Fe<sub>2</sub>Th<sub>4</sub>Ir<sub>3</sub> in C2/m by ML-r2SCAN => slope of ln(magnetic moment) vs. ln(volume) 1.38
In0.4375Ga0.5625As0.8125P0.1875/InP on InP(110) by ML-HSE06 + SOC => estimated band gap of In<sub>0.4375</sub>Ga<sub>0.5625</sub>As<sub>0.8125</sub>P<sub>0.1875</sub> 0.71 eV
K<sub>4</sub>RbSiBiSb<sub>2</sub> in P2<sub>1</sub>/m by ML-r2SCAN => magnetic moment per atom 0.000 μ_B/atom
SrScCuSe<sub>2</sub>S in Cmcm by ML-r²SCAN+rVV10 and r²SCAN => polaron-renormalised hole mass 0.70 m_0
La<sub>3</sub>Pt<sub>4</sub>Cu<sub>7</sub> in C2/m by ML-r2SCAN => stiffness coefficient c<sub>11</sub> 167 GPa
SrPtGe<sub>2</sub>O<sub>6</sub> in C2/c by ML-r²SCAN+U and HSE06 => double refraction 0.100
Pd8In2As in C2/m by ML-r2SCAN => intensity reflection coefficient at 650 nm 57.7 %
Ba<sub>2</sub>GaVO<sub>6</sub> in C2/m by ML-r2SCAN => hole polaron binding energy 257 meV
SnAl<sub>5</sub> in P4/mmm by ML-r2SCAN => λ × ρ<sub>0</sub> 6.7 ×10⁻¹⁶ Ω m²
MnNi<sub>5</sub> in Cmmm by ML-r2SCAN => root-mean-square Fermi velocity 4.67 ×10⁵ m/s
ZrSi<sub>4</sub>O<sub>10</sub> in P-1 by ML-r2SCAN => estimated minimum direct band gap 5.44 eV
amorphous Zr<sub>0.49</sub>Al<sub>0.39</sub>Ta<sub>0.12</sub>O<sub>1.86</sub> by ML-r²SCAN+rVV10 (remark: a learned potential made the glass) => average cation coordination number 5.73